Machine-learning estimates, not calculations

With surrogate r²SCAN+rVV10, we obtain for a hexagonal TaS2 (0001)/cubic CuAu3 (100) stack a work of separation of 1.5 J/m².

With surrogate r²SCAN+rVV10, we obtain for a hexagonal AlTi4N3 (0001)/tetragonal TaO2 (100) stack a work of separation of 4.35 J/m².

With surrogate r²SCAN+rVV10, we obtain for a cubic PdSb2 (111)/cubic ZrRu (111) stack a work of separation of 3.77 J/m².

With surrogate r²SCAN+rVV10, we obtain for a hexagonal Mg (10-10)/cubic CdSe (110) stack (remark: this method failed a lab check: work of separation) a work of separation of 0.92 J/m².

With surrogate r²SCAN+rVV10, we obtain for a cubic Pd3Sn (110)/monoclinic Pt5Se4 (001) stack a work of separation of 1.9 J/m².

With surrogate r²SCAN+rVV10, we obtain for Zn(0001) on Ti-ended Ti2AlN(0001) (211 MAX structure) (remark: this method has passed no lab check, and failed one on pairs that react) a work of separation of 3.43 J/m².

Calculations on a tetragonal CsAgO (110)/orthorhombic CaTiO3 (010) stack with surrogate r²SCAN+rVV10 yield a work of separation of 0.51 J/m².

With surrogate r²SCAN+rVV10, we obtain for an orthorhombic CuSe2 (010)/orthorhombic MgNb2O6 (100) stack (remark: this method failed a lab check: work of separation) a work of separation of 0.5 J/m².

With surrogate r²SCAN+rVV10, we obtain for CoAl (110) in contact with polar orthorhombic hafnia-structured HfO2 (100) (remark: this method failed a lab check: a work of adhesion's change between two substrates) a work of separation of 1.48 J/m².

With surrogate r²SCAN+rVV10, we obtain for a cubic HgPo (100)/tetragonal NiF2 (100) stack (remark: this method failed a lab check: work of separation) a work of separation of 0.5 J/m².

Calculations on a trigonal IrGe4 (0001)/cubic ZrCoBi (110) stack with surrogate r²SCAN+rVV10 (remark: this method failed a lab check: work of separation) yield a work of separation of 2.31 J/m².

With surrogate r²SCAN+rVV10, we obtain for a cubic Rh (110)/cubic K2SiF6 (110) stack (remark: this method failed a lab check: work of separation) a work of separation of 0.45 J/m².

With surrogate r²SCAN+rVV10, we obtain for a trigonal Ag2BaS2 (0001)/orthorhombic Sn2S3 (001) stack a work of separation of 0.42 J/m².

Calculations on Ta (110) in contact with C49-structured TiSi2 (111) with surrogate r²SCAN+rVV10 (remark: this method has passed no lab check, and failed one on pairs that react) yield a work of separation of 3.94 J/m².

Calculations on Sr(111) on Mo2N(001) (anti-anatase structure) with surrogate r²SCAN+rVV10 (remark: this method has passed no lab check, and failed one on pairs that react) yield a work of separation of 1.7 J/m².

Calculations on a tetragonal AgInS2 (101)/cubic NaBr (110) stack with surrogate r²SCAN+rVV10 yield a work of separation of 0.36 J/m².

With surrogate r²SCAN+rVV10, we obtain for a tetragonal NbP (001)/hexagonal KSnAs (10-10) stack (remark: this method failed a lab check: work of separation) a work of separation of 2.08 J/m².

Calculations on a monoclinic NbAs2 (10-1)/hexagonal Tc (10-10) stack with surrogate r²SCAN+rVV10 yield a work of separation of 3.22 J/m².

Calculations on a cubic LaS (100)/cubic NbC (100) stack with surrogate r²SCAN+rVV10 yield a work of separation of 1.32 J/m².

With surrogate r²SCAN+rVV10, we obtain for a cubic Ca (111)/tetragonal VNi3 (001) stack a work of separation of 2.5 J/m².

With surrogate r²SCAN+rVV10, we obtain for a hexagonal Pt2Ge (10-10)/tetragonal CaWO4 (112) stack (remark: this method failed a lab check: work of separation) a work of separation of 0.72 J/m².

With surrogate r²SCAN+rVV10, we obtain for I4/mmm La2BiO2(101) on Fm-3m ScN(100) (remark: this method failed a lab check: work of separation) a work of separation of 0.94 J/m².

Calculations on a hexagonal Be (0001)/cubic CdSe (111)A stack with surrogate r²SCAN+rVV10 (remark: this method failed a lab check: work of separation) yield a work of separation of 0.78 J/m².

Calculations on a cubic Th (100)/monoclinic TiO (20-1) stack with surrogate r²SCAN+rVV10 yield a work of separation of 1.84 J/m².

With surrogate r²SCAN+rVV10, we obtain for P63/mmc Ti2AlN(0001) on Fm-3m Rh(100) a work of separation of 6.5 J/m².

With surrogate r²SCAN+rVV10, we obtain for a cubic Rb2O (111)/SnSe (010) [Cmcm] stack a work of separation of 0.34 J/m².

Calculations on a monoclinic CoGe (001)/cubic ZrRh3 (111) stack with surrogate r²SCAN+rVV10 yield a work of separation of 3.84 J/m².

With surrogate r²SCAN+rVV10, we obtain for a tetragonal Zr2Ni (110)/rhombohedral Sr3P2O8 (0001) stack (remark: this method failed a lab check: work of separation) a work of separation of 1.52 J/m².

Calculations on Ba (110) in contact with BaO (001) with surrogate r²SCAN+rVV10 (remark: this method failed a lab check: a work of adhesion's change between two substrates) yield a work of separation of 0.55 J/m².

With surrogate r²SCAN+rVV10, we obtain for a tetragonal Y2BiO2 (001)/cubic RuAl (110) stack a work of separation of 2.82 J/m².

Calculations on a monoclinic TaON (111)/orthorhombic BaZnOS (010) stack with surrogate r²SCAN+rVV10 yield a work of separation of 1.02 J/m².

Calculations on a tetragonal BaCu2O2 (100)/orthorhombic Ge2ON2 (110) stack with surrogate r²SCAN+rVV10 yield a work of separation of 1.9 J/m².